Surrogate-model predictions

Formula	Functional	Remark	Result
cubic CaS(100) covered by SnSe(010) [Cmcm]	ML-predicted r2SCAN+rVV10	-	interface separation energy 0.4 J/m²
cubic TiC(100) covered by cubic RuAl(110)	ML-predicted r2SCAN+rVV10	-	interface separation energy 3.5 J/m²
P-3m1 PtTe2(0001) on Pm-3m Ti3InN(100)	ML-predicted r2SCAN+rVV10	-	interface separation energy 1.8 J/m²
cubic BaZrO3(100) covered by tetragonal Ba2CaWO6(110)	ML-predicted r2SCAN+rVV10	-	interface separation energy 2.7 J/m²
tetragonal TiAl3(001) covered by cubic TiIr3(100)	ML-predicted r2SCAN+rVV10	-	interface separation energy 6.5 J/m²
CrB-type NiB(010) covered by tetragonal Mo3B2(201)	ML-predicted r2SCAN+rVV10	-	interface separation energy 3.7 J/m²
cubic Sc3InN(110) covered by orthorhombic Ru5Si3(110)	ML-predicted r2SCAN+rVV10	-	interface separation energy 3.4 J/m²
F-43m NbFeSb(110) on C2/m BiSe2(100)	ML-predicted r2SCAN+rVV10	-	interface separation energy 2.6 J/m²
Fm-3m Cu(110) on I41/a SrWO4(001)	ML-predicted r2SCAN+rVV10	this method failed a lab check: work of separation	interface separation energy 0.7 J/m²
I-42d MgGeAs2(001) on I-4 Cu2ZnGeTe4(001)	ML-predicted r2SCAN+rVV10	-	interface separation energy 1.2 J/m²
orthorhombic YCuS2(001) covered by tetragonal Sn(101)	ML-predicted r2SCAN+rVV10	this method failed a lab check: work of separation	interface separation energy 0.5 J/m²
hexagonal Ta2AlC(0001) covered by bcc Cs(100)	ML-predicted r2SCAN+rVV10	-	interface separation energy 0.9 J/m²
hexagonal Ti2GaC(10-10) covered by cubic La(110)	ML-predicted r2SCAN+rVV10	-	interface separation energy 2.1 J/m²
tetragonal Hf3Te2(001) covered by Fe2P-type Pd2Si(11-21)	ML-predicted r2SCAN+rVV10	-	interface separation energy 0.8 J/m²
kesterite-type Cu2ZnSnS4(100) covered by monoclinic BiO2(100)	ML-predicted r2SCAN+rVV10	-	interface separation energy 0.3 J/m²
Pnma Co2Si(100) on P-1 Mg2V2O7(001)	ML-predicted r2SCAN+rVV10	this method failed a lab check: work of separation	interface separation energy 1.8 J/m²
K(110) in contact with SnO2(101)	ML-predicted r2SCAN+rVV10	this method failed a lab check: a work of adhesion's change between two substrates	work of interfacial separation per unit area 1.8 J/m²
CaF2-type NiSi2(111) covered by cubic ZrN(100)	ML-predicted r2SCAN+rVV10	-	interface separation energy 2.2 J/m²
Na(110) on Li2CO3(001) (zabuyelite structure)	ML-predicted r2SCAN+rVV10	this method failed a lab check: a work of adhesion's change between two substrates	work of interfacial separation per unit area 0.4 J/m²
orthorhombic Y4C5(010) covered by cubic YMg(100)	ML-predicted r2SCAN+rVV10	-	interface separation energy 3 J/m²
cubic CaSe(100) covered by cubic YPt3(110)	ML-predicted r2SCAN+rVV10	this method failed a lab check: work of separation	interface separation energy 1.6 J/m²
cubic YH2(111) covered by cubic SrPd2(111)	ML-predicted r2SCAN+rVV10	-	interface separation energy 1.5 J/m²
body-centered cubic Ra(100) covered by L21 Co2MnSn(111)	ML-predicted r2SCAN+rVV10	-	interface separation energy 1.9 J/m²
tetragonal Ba2Nb5O9(001) covered by cubic Mo3Si(110)	ML-predicted r2SCAN+rVV10	-	interface separation energy 2.5 J/m²
Bi(0001) in contact with OsO2(110)	ML-predicted r2SCAN+rVV10	this method has passed no lab check, and failed one on pairs that react	work of interfacial separation per unit area 1 J/m²
Zn(0001) in contact with SrF2(110)	ML-predicted r2SCAN+rVV10	this method failed a lab check: a work of adhesion's change between two substrates	work of interfacial separation per unit area 0.4 J/m²
hexagonal Hf5Si3(10-10) covered by tetragonal Mo2B(211)	ML-predicted r2SCAN+rVV10	-	interface separation energy 4.5 J/m²
rhombohedral Bi(0001) covered by tetragonal CrO2(101)	ML-predicted r2SCAN+rVV10	-	interface separation energy 0.8 J/m²
half-Heusler NbFeSb(110) covered by rhombohedral Ti8C5(01-15)	ML-predicted r2SCAN+rVV10	this method failed a lab check: work of separation	interface separation energy 2.7 J/m²
trigonal BaMg2Sb2(10-11) covered by C54 RuAl2(111)	ML-predicted r2SCAN+rVV10	-	interface separation energy 1.4 J/m²
tetragonal AuI(001) covered by MAX-phase V2GaC(10-10)	ML-predicted r2SCAN+rVV10	this method failed a lab check: work of separation	interface separation energy 0.5 J/m²
P4/nmm LaCuOSe(101) on Pm-3m SrTiO3(100)	ML-predicted r2SCAN+rVV10	-	interface separation energy 1.5 J/m²